Provenance: each value below was estimated by a machine-learned model emulating the named method, and none was calculated or measured. Some random noise has been added.

We report the surrogate DFT (r2SCAN) best-site segregation energy for Bi occupying one Ge site at the a-HfO2/Ge(100) interface (remark: an idealized interface; a learned potential made the glass) as about -0.75 eV.
For silicon-I containing the Ru_i defect attached to a vacant site bordered by three Te in substitutional positions (remark: all defects neutral), the binding energy of the added interstitial expected from surrogate hybrid DFT (HSE06) is 1.0 eV.
Estimated segregation energy per dopant atom for Sn at a site normally held by Ge at the interface between CoSi and Ge(111) (remark: an idealized interface) (surrogate DFT (r2SCAN)): -0.79 eV.
This section concerns S occupying one Si site at the buried interface of RhGa-covered Si(100) (remark: an idealized interface), whose solute segregation energy (energy with the dopant at its preferred interface site less that with it in the semiconductor) in surrogate DFT (r2SCAN) is -2.40 eV.
For reference, the surrogate r2SCAN+rVV10 relaxed separation work for Ti(0001) on VSi-terminated V3Si(001) with an amount of Al equivalent to 0.13 ML trapped beneath the film (remark: this method has passed no lab check, and failed one on pairs that react) is 4.2 J m⁻².
We report the surrogate hybrid DFT (HSE06) binding energy E_b (neutral defects, positive if bound) for a Br–Hf defect pair (BrSi–HfSi) in diamond cubic silicon as 2.4 eV.
Result for a vacancy of O next to interstitial Au in HfO2 (Pca21), surrogate hybrid DFT (HSE06) level, complex binding energy (positive = bound) for neutral defects: about 5.97 eV.
For the binding energy (neutral pair from neutral constituents, energy cost of separating the pair) for the N(i)-W(Ge) complex in diamond-cubic germanium (Fd-3m), the surrogate hybrid DFT (HSE06) value is 2.8 eV.
For the Fe(i)–Be(Ga) complex in monoclinic IGZO (P2/m, an ordered alloy), surrogate hybrid DFT (HSE06) gives the pair binding energy for neutral defects (energy cost of separating the pair) as 3.5 eV.
The surrogate r2SCAN+rVV10 number for the separation energy per unit area (after relaxation, impurity kept on the side that minimizes the energy) of W(110) bonded to TiSi-terminated Ti5Si3(10-11) with B at an areal density of 9.0 nm^-2 in between (remark: this method has passed no lab check, and failed one on pairs that react) is 4.9 J m⁻².
